Surrogate-model predictions

HfZrO$_4$ [Pc], (H$_\text{i}$–As$_\text{Zr}$) defect complex, an ordered alloy
functional: ML-estimated DFT-HSE06
binding energy (positive if they attract) (Fermi level at the host's own trapped hole's level): 0.28 eV

monoclinic ZrO$_2$ [P2$_1$/c], (K$_\text{i}$–Be$_\text{i}$) defect complex
functional: ML-estimated DFT-HSE06
binding energy (positive if they attract) (Be_i(0) + K_i(+1) → Be_i–K_i(+1)): 0.27 eV

monoclinic HfO$_2$ [P2$_1$/c], (Si$_\text{Hf}$–Re$_\text{Hf}$) defect complex
functional: ML-DFT-HSE06
binding energy (positive if they attract) (Re_Hf(-1) + Si_Hf(-1) → Re_Hf–Si_Hf(-2)): 0.16 eV

4H-SiC, (Be$_\text{Si}$–Al$_\text{C}$) defect complex
functional: surrogate DFT-HSE06
binding energy (positive if they attract) (Al_C(0) + Be_Si(-1) → Al_C–Be_Si(-1)): 2.22 eV

corundum (Al$_2$O$_3$), (Cl$_\text{i}$–Y$_\text{Al}$) defect complex
functional: ML-predicted DFT-HSE06
binding energy (positive if they attract) (between neutral defects): 0.55 eV

alpha-quartz SiO$_2$, (Va$_\text{Si}$–Ca$_\text{Si}$) defect complex
functional: ML-estimated DFT-HSE06
binding energy (positive if they attract) (Ca_Si(+1) + v_Si(0) → Ca_Si–v_Si(+1)): 4.16 eV

monoclinic Ga$_2$O$_3$, (O$_\text{i}$–Mn$_\text{i}$) defect complex
functional: ML-estimated DFT-HSE06
binding energy (positive if they attract) (Fermi level at mid-gap): 0.72 eV

InGaZnO$_4$ [P2/m], (H$_\text{i}$–Zr$_\text{Ga}$) defect complex, an ordered alloy
functional: estimated DFT-HSE06
binding energy (positive if they attract) (Fermi level at the valence band's top): -0.16 eV

Si, (F$_\text{i}$–Co$_\text{i}$) defect complex
functional: ML-predicted DFT-HSE06
binding energy (positive if they attract) (between neutral defects): 1.57 eV

β-Si$_3$N$_4$, (Mg$_\text{Si}$–C$_\text{Si}$) defect complex
functional: ML-predicted DFT-HSE06
binding energy (positive if they attract) (between neutral defects): 1.6 eV

bixbyite In$_2$O$_3$ [Ia$\bar{3}$], (K$_\text{i}$–Al$_\text{In}$) defect complex
functional: ML-predicted DFT-HSE06
binding energy (positive if they attract) (Al_In(0) + K_i(+1) → Al_In–K_i(+1)): 0.27 eV

AlN, (Te$_\text{N}$–Mn$_\text{Al}$) defect complex
functional: ML-predicted DFT-HSE06
binding energy (positive if they attract) (Mn_Al(+2) + Te_N(+1) → Mn_Al–Te_N(+3)): 0.31 eV